These calculated values have been blurred a little, so none is exact.

Approximate r²SCAN | Ca migration by the vacancy mechanism in ZnSe (F-43m, zinc-blende, on Zn's site, paired with a vacancy of Zn, charge -2) (remark: The r2SCAN search in 128 sites also met a path whose top is at only about 1.3 eV) | top of the highest hop in which the guest moves | 0.12 eV
If approximate r²SCAN is used for Be on Ga's site next to C on O's site in beta-Ga2O3 (C2/m), the resulting transition level above valence band (-1/-2) is 3.30 eV.
The conduction offset (film less substrate) for the F-43m SiGe(110)/Fm-3m PbSe(110) interface, according to approximate r2SCAN+rVV10 with HSE06 band edges, is about 0.97 eV.
The approximate r²SCAN functional places the upper bound on the migration barrier (within the (1 0 0) plane) for Zr-vacancy-assisted migration of Zr-site La in monoclinic zirconia (P21/c, #14, charge state -5) at 3.47 eV.
For the binding energy (positive if they attract) (Zn_Cu(-1) + v_O(0) → Zn_Cu–v_O(-1)) for a Zn dopant on a Cu site complexed with a missing O atom in cuprite (cuprous oxide), the approximate r²SCAN value is about 0.31 eV.
System: the bromine interstitial defect at the interface formed by Si0.5Ge0.5 on the (111) face of silicon (1.95×10¹⁴ per cm²) (remark: another sort of site lies lower; the alloy is an ordered stand-in); functional: approximate HSE06; segregation energy (from the interior of Si): -0.25 eV.
What does approximate r²SCAN give for the shift of the band offsets (GaAs less Ge) of Se substituting for Ge at the interface between GaAs and the Ge(110) substrate (1.46×10¹⁴ per cm²)? about 0.39 eV.
Applied to the lithium interstitial defect at the interface formed by Si0.5Ge0.5 on the (001) face of germanium (1.55×10¹⁴ per cm²) (remark: the alloy is an ordered stand-in), approximate r²SCAN gives the segregation energy (from the interior of Si0.5Ge0.5) as about 0.12 eV.
For the metastable transition level above valence band (+1/0) for C on Si's site next to interstitial Cu in diamond cubic Si (Fd-3m) (remark: C_Si–Cu_i(0) is lower with its parts further apart), the approximate HSE06 value is about 1.18 eV.
Here the electron barrier for P-6m2 MoC(11-20) on Pmc21 AlGaN2(100) [wurtzite (11-20)] (remark: this method failed a lab check: a barrier's change between two metals on one substrate) is given by approximate r2SCAN+rVV10 with HSE06 band edges as about 1.5 eV.
